Rough figures, taken from calculations and perturbed at random

ordered Hf$_{0.5}$Zr$_{0.5}$O$_2$ in Pc, no. 7, pair made of a C-on-O substitution and a Sc-on-Hf substitution, an ordered alloy by approximate DFT-HSE06 => binding energy (C$_{\mathrm{O}}^{••}$ + Sc$_{\mathrm{Hf}}$′ -> (C$_{\mathrm{O}}$–Sc$_{\mathrm{Hf}}$)$^{•}$, positive if bound) 0.64 eV
polar orthorhombic hafnia in Pca2$_1$, no. 29, pair made of a Sr-on-Hf substitution and a Sr-on-Hf substitution by approximate DFT-HSE06 => binding energy (Sr$_{\mathrm{Hf}}$′ + Sr$_{\mathrm{Hf}}^{×}$ -> (Sr$_{\mathrm{Hf}}$–Sr$_{\mathrm{Hf}}$)′, positive if bound) 0.59 eV
β-silicon nitride in P6$_3$/m, no. 176, pair made of a C-on-N substitution and a missing N atom by approximate DFT-HSE06 => (0/-1) charge transition level above the VBM 3.19 eV
low quartz (silica), pair made of a B-on-Si substitution and the H interstitial by approximate DFT-HSE06 => binding energy (E$_F$ at midgap, positive if bound) 2.33 eV
monoclinic zirconium dioxide, pair made of a Ga-on-Zr substitution and a Nb-on-Zr substitution by approximate DFT-HSE06 (remark: the host may rearrange around Ga_Zr–Nb_Zr(+2); the host may rearrange around Ga_Zr(+1)) => binding energy (Ga$_{\mathrm{Zr}}^{•}$ + Nb$_{\mathrm{Zr}}^{•}$ -> (Ga$_{\mathrm{Zr}}$–Nb$_{\mathrm{Zr}}$)$^{••}$, positive if bound) 0.05 eV
4H-silicon carbide, pair made of a Mg-on-Si substitution and the F interstitial by approximate DFT-HSE06 => binding energy (Mg$_{\mathrm{Si}}$′′ + F$_{\mathrm{i}}$′ -> (Mg$_{\mathrm{Si}}$–F$_{\mathrm{i}}$)′′′, positive if bound) -0.56 eV
α-aluminum oxide in R-3c, no. 167, pair made of a N-on-O substitution and an Y-on-Al substitution by approximate DFT-HSE06 => binding energy (N$_{\mathrm{O}}^{×}$ + Y$_{\mathrm{Al}}^{×}$ -> (N$_{\mathrm{O}}$–Y$_{\mathrm{Al}}$)$^{×}$, positive if bound) -0.42 eV
wurtzite AlN in P63mc, Ca on Al's site next to Li on Al's site by approximate DFT-HSE06 => binding energy (neutral defects, positive if bound) 1.16 eV
cubic gallium arsenide, pair made of a C-on-As substitution and an In-on-Ga substitution by approximate DFT-HSE06 => binding energy (neutral defects, positive if bound) 0.15 eV
diamond cubic silicon in Fd-3m, no. 227, pair made of a substitutional Sn atom and the Na interstitial by approximate DFT-HSE06 => binding energy (E$_F$ at midgap, positive if bound) 0.02 eV
α-gallium nitride, pair made of a Fe-on-Ga substitution and a P-on-N substitution by approximate DFT-HSE06 => (+1/0) charge transition level above the VBM 1.01 eV